Ni3B on AlGaN2(10-10) by ML-r2SCAN with HSE06 band edges (remark: this method failed a lab check) -> electron barrier 1.90 eV
Al4InN5(11-26) surface (R3m, rhombohedral) by ML-DFT (r2SCAN) -> surface energy 2.18 J/m²